Machine-learning estimates, not calculations

Q: What does ML-estimated r²SCAN+rVV10 give for the LaVO4 (010) [P21/c]/AgAlSe2 (110) [I-42d] interface?
A: The work of separation (WoS) is 0.97 J/m2.